Estimates, from a fitted model

For each compound: ML-estimated highest phonon frequency [meV]; ML-estimated melting point T_m [kelvin]; ML-estimated isotropic shear modulus [GPa]; ML-estimated bulk modulus [GPa]; ML-estimated Young's modulus [GPa]
La2CoNiS6Pb0.095Sr0.005 = 45, 1400, 33.3, 74, 80
W2Se3O12 = 120, 890, 24.4, 35.3, 61
Ni5Se4I2O12 (P-1, #2) = 95, 1200, 30.6, 51, 76
PbBrCl = 25, 700, 10.6, 30.4, 27
La2Ir2O7 (lanthanum iridium oxide) = 80, 1800, 66, 179, 180
Li6Al2Bi2S9 = 60, 1200, 20.3, 40.5, 51
Ge2Rh2Se7 = 38, 1100, 24.0, 43.9, 60
Li5GeO4 = 97, 1500, 47.7, 72, 120
AlH4Rb = 230, 500, 6.3, 10.1, 15
GaCuS3 = 52, 1100, 23.2, 49.3, 61
Mg2MnS3Se2Ti = 48, 1300, 28.5, 58, 73
CrAg2FeF7 (chromium silver iron fluoride) (Imma, #74) = 72, 960, 20.8, 66, 54
Sr3CaP2O9 = 140, 2000, 48.3, 92, 120
RbBr3 = 29, 480, 4.33, 8.1, 11
RbAlC4F8 = 190, 530, 9.4, 16.5, 23
Co2ScPO6 = 130, 1700, 58, 130, 150
MnO6Sn2 = 93, 1800, 102, 208, 260
Rb3MoN8 (rubidium molybdenum nitride) = 230, 780, 10.3, 21.3, 26
LiRh0.14Mn1.86O4 (lithium rhodium manganese oxide) = 80, 1600, 45.7, 121, 110
BaNFO3 = 180, 900, 14.6, 37.1, 38
Nd0.08TiFeBi0.92PbO6 = 88, 1300, 46.7, 96, 120
intermetallic Nb3TiPd7 = 29, 1800, 79, 198, 220
Zn(HS)2 = 310, 730, 12.2, 22.2, 32
YGaSi (yttrium gallium silicide) = 43, 1600, 56, 83, 140